Surrogate-model predictions

* cubic Rb₂Se(110)/cubic CoCr₂O₄(110) stack: estimated r2SCAN+rVV10 work of separation 1.24 J/m²